1. amorphous Hf–Lu–O–N (25.3 at.% Hf, 15.5 at.% Lu, 29.6 at.% O and 29.6 at.% N): ML-r2SCAN with HSE06's shift (remark: a learned potential made the glass; this method failed a lab check) predicted optical band gap E_g from the Tauc plot 3.2 eV
2. TeO₂ in P2₁2₁2₁, N on the O site: ML-HSE06 (remark: further charges may be stable) ε(-/0) − E_v 1.2 eV
3. Co₄Ir₂Rh₇ in P4/nmm: ML-r2SCAN shear modulus μ 138 GPa
4. Sc₈Al₃V₃Ir in Pmm2: ML-r2SCAN shear modulus μ 45 GPa